ML estimates for known or invented materials (not calculations):

formula	space group	case	method	surface formation energy [J m-2]
Au2I2	Aea2	(100) face	ML-r2SCAN+rVV10	0.17